Q: What does ML-r2SCAN meta-GGA give for triclinic C14H19N7(100) (P-1)?
A: The specific surface energy is 0.07 J m-2.

Task: estimate the ML-GW (G0W0@r²SCAN) result for triclinic Na2YScSe4 (P-1).
Answer: estimated E_gap 3.15 eV